Machine-learning estimates for possibly hypothetical materials.

Calculations on Na2PtP2O7 (C2/c) with ML-DFT-r2SCAN yield a Pugh's ratio B/G of 1.9.